Source of all values: a machine-learned model estimating the named method's output, not calculations or measurements. Some random noise has been added.

Note on the Ag(111)/Hf-terminated HfB$_2$(0001) (aluminium diboride type) interface after the addition of 6.7 atoms of Cl per square nanometre (remark: this method has passed no lab check, and failed one on pairs that react): relaxed work of separation with ML-r2SCAN+rVV10 is 0.4 J m⁻².
Estimated work of separation for the In(101)/Ti$_5$Si$_3$(10$\bar{1}$0) (Mn5Si3 type) junction incorporating 1/4 ML of Mn (remark: not checked against measurements) (ML-r²SCAN): 1.8 J m⁻².
ML-r2SCAN+rVV10 | a film of Bi(0001) on ZrSiO$_4$(101) (zircon type) with B impurities at 6.8e14 cm⁻² at the interface (remark: this method failed a lab check: a work of adhesion's change between two substrates) | relaxed interfacial work of separation | 0.95 J m⁻²
For the segregation energy (best interface site versus semiconductor bulk, negative values favour pile-up) of a single H interstitial at the Ge(100) face beneath a layer of RuO$_2$ (remark: an idealized interface), ML-r²SCAN yields -1.61 eV.
What does ML-HSE06 give for the pairing energy for neutral defects (> 0 is attractive) of a defect pair of a substitutional yttrium impurity at the lanthanum site and a substitutional bromine impurity at the oxygen site in rhombohedral AlLaO3 (R-3c, rhombohedral)? about 1.8 eV.
System: a substitutional Mg atom at the interface that Si(100) forms with ScNiSi (remark: an idealized interface); functional: ML-r²SCAN; bulk-to-interface segregation energy: -3.1 eV.
The segregation energy (energy change on moving the dopant from inside the semiconductor to its most stable interface site) obtained with ML-r²SCAN for the Li_i defect at the plane of contact between NbB (relaxed from COD 1511254) and Si(111) (remark: an idealized interface) is about -0.69 eV.
For reference, the ML-HSE06 binding energy of the complex for neutral defects (isolated defects minus complex) for an interstitial molybdenum atom adjacent to a substitutional chlorine impurity at the phosphorus site in zinc-blende gallium monophosphide (F-43m, cubic) is 0.6 eV.
For P on Cd's site next to Sb on Te's site in zinc-blende CdTe (F-43m), the binding energy (positive if they attract) (between neutral defects) expected from ML-HSE06 is about 1.9 eV.
For a system consisting of Zn on Ge's site next to interstitial Zn in zinc-blende SiGe (F-43m, an ordered alloy), the ML-HSE06 complex binding energy (positive if bound) for neutral pair from neutral constituents is 2.17 eV.
The value we adopt for the ML-r2SCAN+rVV10 relaxed film-substrate work of separation of Au(111)/Mo-terminated MoB$_2$(0001) (rhombohedral MoB$_2$ type) with 3.6e14 atoms/cm² of Cl between film and substrate (remark: this method has passed no lab check, and failed one on pairs that react) is about 1.3 J m⁻².
Our ML-HSE06 estimate of the association energy (positive means attraction) for neutral pair from neutral constituents for Zn<sub>i</sub>–Ca<sub>Si</sub> in zinc-blende SiGe (chemically ordered alloy) is about 2.5 eV.
The ML-r²SCAN data give the interfacial segregation energy for the MgGa$_2$ (relaxed from COD 1523559)/Si(111) interface with an interstitial Cu atom (remark: an idealized interface) as about -1.7 eV.
For a system consisting of a pair made of a vanadium-for-boron substitution and manganese at an interstitial site in h-BN (P6_3/mmc), the ML-HSE06 E_bind (energy released on pairing) for neutral defects is 1.8 eV.
